Surrogate-model predictions

When substitutional C on the O sublattice paired with Fe replacing an Al atom in α-Al2O3 is calculated with estimated HSE06 (remark: shallow levels aren't counted), the ε(+1/0) above the valence band maximum is 3.42 eV.

We ran ML-HSE06 on the nearest-neighbour pair of the P-on-O substitution and the Hf_Si substitutional defect in α-quartz SiO2 (space group P3221) (remark: shallow levels aren't counted) and found that its position of the +4/+3 level above the VBM is 0.49 eV.

When the nearest-neighbour configuration of Ba occupying one Zr site and Mo at a site normally held by Zr in monoclinic ZrO2 is calculated with ML-HSE06 (remark: shallow levels aren't counted), the position of the 0/-1 level above the VBM is 3.21 eV.

When the N_O substitutional defect and one Y atom in place of a host Be atom on neighbouring sites in α-BeO is calculated with ML-estimated HSE06 (remark: shallow levels aren't counted), the E(+3/+2) − E_VBM is 0.01 eV.